Machine-learning estimates, not calculations

1. θ-alumina (space group C2/m), Ti–C defect pair (TiAl–CAl): ML-HSE06 binding energy (positive if they attract) (Fermi level at mid-gap) 0.06 eV
2. 4H-silicon carbide, N–B defect pair (Nᵢ–B_{C}): surrogate HSE06 binding energy (positive if they attract) (between neutral defects) 2.21 eV
3. zinc-blende boron arsenide, Si–Ge defect pair (SiB–GeB): ML-estimated HSE06 (remark: shallow levels aren't counted) transition level above valence band (+1/0) 1.81 eV
4. cubic yttrium oxide, Si–Cl defect pair (SiY–ClO): surrogate HSE06 binding energy (positive if they attract) (Cl_O(+2) + Si_Y(+2) → Cl_O–Si_Y(+4)) 0.62 eV
5. monoclinic zirconia, Te–vacancy pair moving on the O sublattice, q = 0: ML-estimated r2SCAN migration barrier 3.17 eV
6. bixbyite indium oxide (space group Ia-3), S–Ca defect pair (SO–CaIn): estimated HSE06 (remark: shallow levels aren't counted) transition level above valence band (+1/-1) 2.1 eV
7. β-silicon nitride (space group P6₃/m), C–Be defect pair (CN–BeSi): ML-HSE06 binding energy (positive if they attract) (between neutral defects) 2.25 eV
8. gallium arsenide, vacancy–Ti defect pair (VAs–TiGa): ML-estimated HSE06 binding energy (positive if they attract) (Fermi level at the conduction band's bottom) 0.8 eV
9. ferroelectric orthorhombic hafnium oxide, Cu–Mg defect pair (Cuᵢ–Mg_{Hf}): ML-predicted HSE06 binding energy (positive if they attract) (Mg_Hf(0) + Cu_i(+2) → Mg_Hf–Cu_i(+2)) 0.9 eV
10. rutile germanium dioxide (space group P4₂/mnm), Sb–Mg defect pair (SbGe–MgGe): surrogate HSE06 (remark: shallow levels aren't counted) transition level above valence band (0/-1) 0.83 eV
11. ceria (CeO₂) (space group Fm-3m), vacancy–Be defect pair (VO–BeCe): ML-estimated HSE06 (remark: shallow levels aren't counted) transition level above valence band (+2/0) 1.13 eV
12. molybdenite (molybdenum disulfide) (space group P6₃/mmc), vacancy–Y defect pair (VMo–YMo): estimated HSE06 binding energy (positive if they attract) (Y_Mo(-2) + v_Mo(-1) → Y_Mo–v_Mo(-3)) 0.81 eV